{"formula": "monoclinic Ir3PtAlGe3", "sg": "No. 6", "case": "(001)-oriented surface", "xc": "ML-RPBE", "energy of hydrogen adsorption with the revised Perdew–Burke–Ernzerhof (RPBE) functional [eV]": -0.6}